Machine-learning estimates, not calculations

Formula; Space group; Case; Functional; Remark; Result
monoclinic HfO2; P21/c; Si on O's site next to a vacancy of O; estimated HSE06; -; binding energy (positive if they attract) (Si_O(+6) + v_O(+2) → Si_O–v_O(+8)) -2.11 eV
monoclinic zirconium oxide; P21/c; W at the Zr position paired with Nb at the Zr position (W_Zr–Nb_Zr); surrogate HSE06; -; binding energy (positive if they attract) (Nb_Zr(-1) + W_Zr(-1) → Nb_Zr–W_Zr(-2)) -0.08 eV
cubic diamond (carbon); -; substitutional Mg paired with substitutional Cl (Mg_C–Cl_C); ML-estimated HSE06; -; binding energy (positive if they attract) (Fermi level at mid-gap) 5.42 eV
h-boron nitride; P63/mmc; Ti at the B position paired with O at the N position (Ti_B–O_N); ML-estimated HSE06; shallow levels aren't counted; transition level above valence band (+1/0) 3.07 eV
diamond cubic elemental silicon; Fd-3m; interstitial Mn atom paired with an interstitial F atom (Mn_i–F_i); ML-estimated HSE06; shallow levels aren't counted; transition level above valence band (+2/+1) 0.09 eV
alpha-quartz germanium oxide; P3121; P at the Ge position paired with La at the Ge position (P_Ge–La_Ge); ML-predicted HSE06; shallow levels aren't counted; transition level above valence band (+2/+1) 0.68 eV
α-quartz SiO2; P3221; Ge on Si's site next to Se on O's site; ML-HSE06; shallow levels aren't counted; transition level above valence band (+1/0) 1.54 eV
corundum (aluminium oxide); -; Y at the Al position paired with Sc at the Al position (Y_Al–Sc_Al); surrogate HSE06; -; binding energy (positive if they attract) (between neutral defects) 0.11 eV
beta-gallia; C2/m; interstitial Mn atom paired with As at the Ga position (Mn_i–As_Ga); estimated HSE06; -; binding energy (positive if they attract) (As_Ga(+2) + Mn_i(+3) → As_Ga–Mn_i(+5)) -1.84 eV
wurtzite aluminium nitride; P63mc; interstitial K atom paired with Si at the Al position (K_i–Si_Al); ML-estimated HSE06; -; binding energy (positive if they attract) (Fermi level at the valence band's top) -0.5 eV
wurtzite gallium(III) nitride; P63mc; interstitial H atom paired with an interstitial Be atom (H_i–Be_i); surrogate HSE06; -; binding energy (positive if they attract) (between neutral defects) 2.79 eV
3C-carborundum; -; migration of the Sn_C–V_C pair, neutral; estimated r2SCAN; -; migration barrier 6.52 eV
β-trisilicon tetranitride; P63/m; interstitial H atom paired with Cd at the Si position (H_i–Cd_Si); ML-estimated HSE06; shallow levels aren't counted; transition level above valence band (+1/0) 0.09 eV